Surrogate-model predictions

formula	functional	remark	work of separation [J/m²]
Pm-3m CsAu(110) on I41/a BaWO4(101)	estimated r2SCAN+rVV10	-	0.66
film of NbTe₄ (100) on Ta₂Se (001)	estimated r2SCAN+rVV10	-	0.37
film of MnPt (110) on Ti₂N (110)	estimated r2SCAN+rVV10	-	4.09
film of Nb (110) on Ag₂SeO₄ (011)	estimated r2SCAN+rVV10	this method failed a lab check: work of separation	4.4
film of ScSb (100) on ZrSe₃ (001)	estimated r2SCAN+rVV10	this method failed a lab check: work of separation	0.32
film of Nb₃Ge (111) on hexagonal CdSe (101̄0)	estimated r2SCAN+rVV10	this method failed a lab check: work of separation	1.73
film of hexagonal La (0001) on Ni₂B (211)	estimated r2SCAN+rVV10	-	3.59
CoAl (110)/Ti-terminated TiB₂ (0001)	estimated r2SCAN+rVV10	this method has passed no lab check, and failed one on pairs that react	4.88